Surrogate-model predictions

* HfO2 (Pca21), Br on O's site next to P on O's site: estimated HSE (remark: shallow levels aren't counted) (6+/4+) defect level above the top of the valence band 1.79 eV